Estimates from a network trained on simulations for possibly hypothetical materials.

ML-r²SCAN gives Bi4PS4 (space group I4/m) an electronic density of states at the Fermi level N(EF) of 0.325 per eV per atom.
ML-r²SCAN gives In2NiPt9 (space group P4/mmm) a TCW of 54 K.